Machine-learning estimates, not calculations

formula & functional & remark & work of separation per unit area [J/m^2] \\
\hline
HoTe(100) [Fm-3m] with an YGa2(11-20) [P6/mmm] overlayer & ML-r²SCAN+rVV10 & - & 1.39 \\
I4/mmm Hf3Te2(001) on R-3c Al2O3(11-23) & ML-r²SCAN+rVV10 & this method failed a lab check: work of separation & 0.51 \\